# Machine-learning estimates for materials that may not exist (not calculations)

Calculations on Cs2TaTeI5 in I4mm, #107 with ML-r2SCAN+rVV10 shifted to the HSE06 gap yield a Δn (long-wavelength limit) of 0.140.
With ML-r2SCAN+rVV10 and r2SCAN, we obtain for Li2SnTeSeS in Cmc21 a C12 of 20 GPa.
Calculations on Ba5Ni4Zn in P4/mmm, #123 with ML-DFT-r2SCAN yield a fraction of daylight transmitted by a 10-nm-thick film of 33.7 %.
With ML-r2SCAN+rVV10 with HSE06 band edges, we obtain for an I4/mcm W2B(001)/Fm-3m RbBr(100) stack (remark: this method failed a lab check) a hole barrier height of 4.22 eV.
Calculations on Al2Sn2C3 in P63/mmc, #194 with ML-DFT-r2SCAN yield a density ρ of 5.14 g cm⁻³.
Calculations on (BF3)(PF3) in Pna21, #33 with ML-r2SCAN+rVV10 yield an energy separation between the two lowest conduction bands of 0.04 eV.
Calculations on SnPt3Ag in I4mm, #107 with ML-DFT-r2SCAN yield a N(E_F) including spin-orbit coupling of 0.381 per eV per atom.
Calculations on a neutral vacancy on the Nb sublattice in Hf6NbIn5 in Cmmm, #65 with ML-DFT-r2SCAN yield a vacancy-induced change in total magnetic moment of 0.007 μ_B.